Estimated by a model fitted to DFT

monoclinic MgWO₄(110)/rhombohedral ScBO₃(101̄4) interface by ML-predicted r2SCAN+rVV10 -> work of separation 1.8 J/m²
hexagonal NbAu₂(101̄0)/cubic TiIr₃(111) interface by ML-predicted r2SCAN+rVV10 -> work of separation 5.41 J/m²
Cu(111) on a Zr-ended orthorhombic perovskite-type SrZrO₃(010) substrate by ML-predicted r2SCAN+rVV10 (remark: this method failed a lab check: a work of adhesion's change between two substrates) -> work of separation 1.15 J/m²
hexagonal Ru(101̄0)/cubic Ta(110) interface by ML-predicted r2SCAN+rVV10 -> work of separation 6.28 J/m²